* LiCd2InS4 (I-42m), Er on Cd's site: ML-HSE06 hybrid DFT (remark: further charges may be stable; 4f levels left out) transition level above valence band (+1/0) 2.6 eV
* orthorhombic Os2Si3 (Pbcn), N dopant on a Si site (N_Si): ML-r²SCAN with HSE06 band edges (remark: further charges may be stable) transition level above valence band (+1/0) 0.7 eV
* orthorhombic Ba2MgBi2 (Cmc2_1), Sm dopant on a Ba site (Sm_Ba): ML-r²SCAN+rVV10 with HSE06 band edges (remark: further charges may be stable; 4f levels left out) transition level above valence band (+1/0) 1.0 eV
* monoclinic C13H17NO4S (P2_1), O-site vacancy (V_O): ML-HSE06 hybrid DFT (remark: further charges may be stable) transition level above valence band (+1/0) 0.5 eV
* cubic In3TlAs4 (P-43m), As-site vacancy (V_As): ML-DD-RSH-CAM (remark: further charges may be stable) transition level above valence band (+1/0) 0.2 eV
* monoclinic CsHfO2F (P2/c), Sr dopant on a Cs site (Sr_Cs): ML-HSE06 hybrid DFT (remark: further charges may be stable) transition level above valence band (+1/0) 5.5 eV
* tetragonal ordered Al2CSe0.5S0.5 (I-4), N dopant on a C site (N_C): ML-r²SCAN with HSE06 band edges (remark: further charges may be stable) transition level above valence band (+1/0) 2.2 eV
* orthorhombic MoO3 (Pna2_1), S dopant on an O site (S_O): ML-HSE06 hybrid DFT (remark: further charges may be stable) transition level above valence band (+1/0) 2.5 eV
* PdBr4 (Fdd2), Te on Br's site: ML-HSE06 hybrid DFT (remark: further charges may be stable) transition level above valence band (+1/0) 0.5 eV
* Mg3Ti3FeN7 (R-3), Ti on Mg's site: ML-HSE06 hybrid DFT (remark: further charges may be stable) transition level above valence band (+1/0) 1.6 eV
* YVO4 (I41/a), Cr on V's site: ML-r²SCAN with HSE06 band edges (remark: further charges may be stable) transition level above valence band (+1/0) 2.4 eV
* Li5SbO5 (C2/c), O on Li's site: ML-r²SCAN with HSE06 band edges (remark: further charges may be stable) transition level above valence band (+1/0) 1.9 eV
* orthorhombic BaCuScS3 (Cmcm), Ti dopant on a Sc site (Ti_Sc): ML-HSE06 hybrid DFT (remark: further charges may be stable) transition level above valence band (+1/0) 0.8 eV
* BaSnSi3O9 (P-6c2), Si on Sn's site: ML-r²SCAN with HSE06 band edges (remark: further charges may be stable) transition level above valence band (+1/0) 1.0 eV
* monoclinic LaNbO4 (C2/c), N dopant on an O site (N_O): ML-HSE06 hybrid DFT (remark: further charges may be stable) transition level above valence band (+1/0) 1.9 eV
* orthorhombic Ba3AlF9 (Pnma), Ir dopant on an Al site (Ir_Al): ML-HSE06 hybrid DFT (remark: further charges may be stable) transition level above valence band (+1/0) 2.9 eV
* monoclinic NaZn2O(BO3) (P2_1/c), Mg dopant on a Na site (Mg_Na): ML-r²SCAN with HSE06 band edges (remark: further charges may be stable) transition level above valence band (+1/0) 4.1 eV
* CdSiN2 (I-42d), N on Si's site: ML-HSE06 hybrid DFT (remark: further charges may be stable) transition level above valence band (+1/0) 2.2 eV
* Ce2MnO2S2 (C2/m), interstitial Ce: ML-r²SCAN with HSE06 band edges (remark: further charges may be stable) transition level above valence band (+1/0) 2.3 eV
* orthorhombic Hg2ZrO4 (Fddd), Zr interstitial (Zr_i): ML-r²SCAN+rVV10 with HSE06 band edges (remark: further charges may be stable) transition level above valence band (+1/0) 2.6 eV
* tetragonal CaZnGe2Sb4 (I-4), Sb-site vacancy (V_Sb): ML-HSE06 hybrid DFT (remark: further charges may be stable) transition level above valence band (+1/0) 0.1 eV
* rhombohedral MoSeO6 (R-3), O interstitial (O_i): ML-HSE06 hybrid DFT (remark: further charges may be stable) transition level above valence band (+1/0) 2.1 eV
* orthorhombic C10H8N6Se2Zn (Cmce), In dopant on a N site (In_N): ML-HSE06 hybrid DFT (remark: further charges may be stable) transition level above valence band (+1/0) 1.1 eV
* orthorhombic Ba4MgSi2N6 (Fddd), S dopant on a N site (S_N): ML-r²SCAN with HSE06 band edges (remark: further charges may be stable) transition level above valence band (+1/0) 2.4 eV